Predictions of a model fitted to DFT for possibly hypothetical materials (not simulated directly)

Task: estimate the ML-r²SCAN result for a (301) slab of B2 Si1 W2 (space group P4/mbm, #127).
Answer: work function 4.59 eV